crystal	method	remark	valence band discontinuity ΔE_v (positive if higher in RbTmO2) [eV]
RbTmO2(10-11)/LaSF(001) heterojunction, fit 2	ML-r2SCAN+rVV10 with HSE06 band edges	4f levels left out	-0.41